Cmcm YSi(010) on F-43m BeS(100) by ML-r²SCAN+rVV10 with HSE06 band edges (remark: this method failed a lab check) -> Schottky barrier Φn 1.24 eV
Si(SO4)2 (C2/c) by ML-r²SCAN and r²SCAN+rVV10 -> ε∞ 2.36